# Output of a DFT surrogate for real and hypothetical materials (not calculations)

formula	symmetry	functional	remark	result
PbZrO3/KNbO3 heterostructure grown on CaSnO3(001)	-	an ML model of a dielectric-dependent hybrid + SOC	this method failed a lab check	valence band step from the second layer to the first layer 0.94 eV
As2 C1 Y6	#225	ML-r²SCAN	-	plasma frequency 2.60 eV
amorphous Fe47B34Co19	-	ML-r²SCAN	a learned potential made the glass	per-atom formation energy -0.04 eV atom⁻¹
amorphous HfO2-B2O3 (molar ratio 71.8:28.2)	-	ML-r2SCAN+rVV10	a learned potential made the glass	density (d) 6.70 g/cm^3